Estimates from a network trained on simulations for materials that may not exist (not calculations):

ML-r2SCAN with HSE06 band edges run on BPO₄ (space group I4̄), Ba_O (remark: further charges may be stable) finished: (+/0) CTL above the VBM = 5.0 eV
ML-r2SCAN with HSE06 band edges run on Li₄SrP₂ (space group R3̄m), O_P (remark: further charges may be stable) finished: (+/0) CTL above the VBM = 1.6 eV
ML-r2SCAN with HSE06 band edges run on Cu₂InGaS₄ (space group I4̄), Sn_In (remark: further charges may be stable) finished: (+/0) CTL above the VBM = 1.3 eV
ML-DD-RSH-CAM run on InAl(BO3)2 (space group R32), interstitial H (remark: further charges may be stable) finished: (+/0) CTL above the VBM = 6.2 eV
ML-r2SCAN with HSE06 band edges run on SrHfO₃ (space group I4/mcm), V_Hf (remark: further charges may be stable) finished: (+/0) CTL above the VBM = 1.3 eV
ML-HSE06 run on In₂AsP (space group R3m), S_P (remark: further charges may be stable) finished: (+/0) CTL above the VBM = 0.8 eV
ML-HSE06 run on CsLi₇Mg₄Sn₄Se₁₆ (space group P2₁), V_Se (remark: further charges may be stable) finished: (+/0) CTL above the VBM = 0.7 eV
ML-HSE06 run on BeSnAs₂ (space group I4̄2d), Al_Be (remark: further charges may be stable) finished: (+/0) CTL above the VBM = 1.3 eV
ML-HSE06 run on GaN (space group F4̄3m), Zn_Ga (remark: further charges may be stable) finished: (+/0) CTL above the VBM = 0.0 eV
ML-DD-RSH-CAM run on Ca₂PtSnO₆ (space group P2₁/c), Na_Ca (remark: further charges may be stable) finished: (+/0) CTL above the VBM = 0.5 eV
ML-DD-RSH-CAM run on Li₂MgBr₄ (space group Cmmm), Se_Br (remark: further charges may be stable) finished: (+/0) CTL above the VBM = 2.4 eV
ML-DD-RSH-CAM run on Cu₂CdGeTe₃S (space group Cm), In_Cd (remark: further charges may be stable) finished: (+/0) CTL above the VBM = 0.9 eV
ML-r2SCAN with HSE06 band edges run on SrY2O4 (space group Fd-3m), Sr on Y's site (remark: further charges may be stable) finished: (+/0) CTL above the VBM = 0.5 eV
ML-HSE06 run on BiRhS (space group P2₁3), As_S (remark: further charges may be stable) finished: (+/0) CTL above the VBM = 0.2 eV
ML-r2SCAN with HSE06 band edges run on Ba2Y(CO3)2F3 (space group Pbcn), O vacancy (remark: further charges may be stable) finished: (+/0) CTL above the VBM = 3.0 eV
ML-HSE06 run on Cs₂LiCo₃F₁₂ (space group R3̄m), Ba_Cs (remark: further charges may be stable) finished: (+/0) CTL above the VBM = 3.2 eV
ML-r2SCAN with HSE06 band edges run on alpha-SrAl₂O₄, Tb_Sr (remark: further charges may be stable; 4f levels left out) finished: (+/0) CTL above the VBM = 5.5 eV
ML-r2SCAN with HSE06 band edges run on Ca₃MoO₆ (space group R3̄), F_O (remark: further charges may be stable) finished: (+/0) CTL above the VBM = 3.2 eV
ML-r2SCAN with HSE06 band edges run on CaZn₂P₂ (space group P6₃/mmc), V_P (remark: further charges may be stable) finished: (+/0) CTL above the VBM = 0.8 eV
ML-HSE06 run on K5YMo4O16 (space group C2/c), Se on O's site (remark: further charges may be stable) finished: (+/0) CTL above the VBM = 1.9 eV
ML-HSE06 run on Th₃SiS₈ (space group I4̄2m), Siᵢ (remark: further charges may be stable) finished: (+/0) CTL above the VBM = 2.1 eV
ML-HSE06 run on Si₂SeS₃ (space group Cm), F_S (remark: further charges may be stable) finished: (+/0) CTL above the VBM = 1.4 eV
ML-r2SCAN with HSE06 band edges run on SrLaMgNbO₆ (space group I4̄), V_Sr (remark: further charges may be stable) finished: (+/0) CTL above the VBM = 1.0 eV
ML-r2SCAN with HSE06 band edges run on Sr₂V₂O₇ (space group C2/m), Hᵢ (remark: further charges may be stable) finished: (+/0) CTL above the VBM = 3.4 eV